All values below are estimates from a machine-learned model of what the named method would give, not calculations or measurements. Some random noise has been added.

Question: For Al on a host lattice site at the interface between ScAg and Si(110) (remark: an idealized interface), what is the segregation energy (minimum dopant energy over interface sites minus its energy within the semiconductor) in ML-predicted r²SCAN? Answer: about -1.2 eV.
Checked the ML-predicted r²SCAN separation energy per unit area (after relaxation, impurity kept on the side that minimizes the energy) for the Fe(110)-on-bixbyite-type Sc2O3(110) interface carrying C at an areal density of 7.3 nm^-2 (remark: not checked against measurements) and got 1.0 J m⁻².
The value we adopt for the ML-predicted HSE binding energy (positive if they attract) (between neutral defects) of the C_i–Te_O complex in rutile (TiO2) is about -0.6 eV.
Checked the ML-predicted r²SCAN relaxed separation work for a film of Sn(100) on α-MoB-type WB(110) with Cl impurities at 8.1e14 cm⁻² at the interface (remark: not checked against measurements) and got 0.3 J m⁻².
If you need the segregation energy for an interface between Sr (fcc) and Si(110) containing interstitial C (remark: an idealized interface), ML-predicted r²SCAN gives -2.98 eV.
What does ML-predicted r²SCAN give for the relaxed separation work of Sc(0001) on CrB-type VB(101) with 3.0 atoms/nm² of F between them (remark: not checked against measurements)? about 2.9 J m⁻².
For the Eb (neutral defects, energy released on pairing) of Co_i–V_Mg in rock-salt MgO, ML-predicted HSE yields 9.27 eV.
If ML-predicted HSE is used for a substitutional Mn impurity at the Hf site adjacent to a substitutional Ba impurity at the Hf site in monoclinic hafnium oxide (P21/c), the resulting binding energy (positive if they attract) (between neutral defects) is 1.6 eV.
We consider In(101) on paratellurite-type TeO2(101) with B at 9.3 atoms per nm² trapped beneath the film (remark: not checked against measurements), for which the ML-predicted r²SCAN work of separation (relaxed separated slabs minus the joined interface, per unit area, with the impurity on its preferred side) is about 0.33 J m⁻².
Property: relaxed work of adhesion; system: the interface between Sb(0001) and calcium hexaboride-type YB6(111) containing 7.8 Mg atoms per square nanometre (remark: not checked against measurements); ML-predicted r²SCAN value: 0.5 J m⁻².
In the case of B_{i}-Na_{i} in GaSb-I, the Eb for neutral defects (energy released on pairing) from ML-predicted HSE is about 1.0 eV.
Modelling the As_Si substitutional defect at the plane of contact between Ta2Si and Si(001) (remark: an idealized interface) with ML-predicted r²SCAN, one finds that the segregation energy is about -0.8 eV.
Our ML-predicted HSE estimate of the binding energy of the complex (neutral defects, > 0 is attractive) for a F substitutional complexed with the Ni interstitial in diamond-cubic germanium (Fd-3m, No. 227) is 1.7 eV.
